Rough figures, taken from calculations and perturbed at random.

If you need the (1+/0) charge transition level above the VBM for N on O's site next to Y on Hf's site in HfSiO4 (I41/amd) (remark: the host may rearrange around N_O–Y_Hf(+1)), approximate r2SCAN gives 0.91 eV.
According to approximate HSE06, the pair binding energy (isolated defects minus complex) for Fermi level at the host's own trapped hole's level for a nearest-neighbor Sr_{Hf}–H_{i} pair in ordered Hf0.5Zr0.5O2 (Pc, no. 7, an ordered alloy) (remark: the host may rearrange around Sr_Hf–H_i(+2); the host may rearrange around Sr_Hf(+2)) equals about -0.09 eV.
For interstitial copper diffusion in ZnTe (1+ charge state), the 3D migration energy barrier E_m at the approximate HSE06 level of theory is 0.09 eV.
Density functional theory with approximate HSE06 puts the pair binding energy (isolated defects minus complex) for Fermi energy at mid-gap for a nearest-neighbor Ge_{Si}–Ge_{Si} pair in 4H-SiC at about -0.11 eV.
As for a nearest-neighbor Cl_{S}–H_{i} pair in 2H-MoS2, the metastable (2+/1+) charge transition level below the CBM with approximate HSE06 comes out at about 0.9 eV.
Going by approximate HSE06, the 3D migration energy barrier E_m for Ag migration by the interstitial mechanism in GaSb (F-43m, zinc-blende, charge +1) should be about 0.37 eV.
Modelling rubidium chloride (110) [Fm-3m] on silicon carbide (110) [F-43m] with approximate r2SCAN+rVV10, one finds that the W_sep is 0.25 J/m².
Property: work of separation with slabs frozen at the interface geometry; system: largely disordered Al3Pb on amorphous HfO2 with 4.5 O/nm² between them (remark: a learned potential made the glass); approximate r2SCAN value: about 2.87 J/m².
If approximate HSE06 is used for F on N's site next to Mg on Ga's site in wurtzite GaN (P63mc), the resulting pair binding energy (isolated defects minus complex) for neutral defects is about 3.66 eV.
